Surrogate-model predictions

[ML-estimated r2SCAN+rVV10] Nb3S4 (10-10) on an YPt2 (110) substrate: interface separation energy = 2.04 J/m2